Surrogate-model predictions

Task: estimate the estimated r2SCAN+rVV10 result for Cmcm ZrSi2(021) on C2/m TiO(20-1).
Answer: work of interfacial separation 2.09 J/m2

Task: estimate the estimated r2SCAN+rVV10 result for P6/mmm LaCu2(10-11) on Pna21 ZnGeN2(100) (remark: this method failed a lab check: work of separation).
Answer: work of interfacial separation 2.8 J/m2

Task: estimate the estimated r2SCAN+rVV10 result for fcc Co(111)/VN(100).
Answer: work of interfacial separation 2.88 J/m2

Task: estimate the estimated r2SCAN+rVV10 result for Mg(10-10)/Na(110).
Answer: work of interfacial separation 0.78 J/m2

Task: estimate the estimated r2SCAN+rVV10 result for TiIr₃(110)/Sr(0001).
Answer: work of interfacial separation 3 J/m2

Q: What does estimated r2SCAN+rVV10 give for Pm-3n V3Si(110) on Fm-3m TiC(100)?
A: The work of interfacial separation is 3.84 J/m2.

Task: estimate the estimated r2SCAN+rVV10 result for Pm-3m PrB6(111) on Pm-3m Ti3InN(111).
Answer: work of interfacial separation 3.54 J/m2

Q: What does estimated r2SCAN+rVV10 give for CuAu₃(111)/Ag(110)?
A: The work of interfacial separation is 2.18 J/m2.

Q: What does estimated r2SCAN+rVV10 give for FeRh(110)/Pa(101)?
A: The work of interfacial separation is 4.01 J/m2.

Task: estimate the estimated r2SCAN+rVV10 result for β-W(111)/HfTe₂(0001).
Answer: work of interfacial separation 2.06 J/m2

Task: estimate the estimated r2SCAN+rVV10 result for Sn(110)/TaB₂(0001).
Answer: work of interfacial separation 3.13 J/m2

Task: estimate the estimated r2SCAN+rVV10 result for LaRh₂(111)/Co₂MnGe(111).
Answer: work of interfacial separation 3.35 J/m2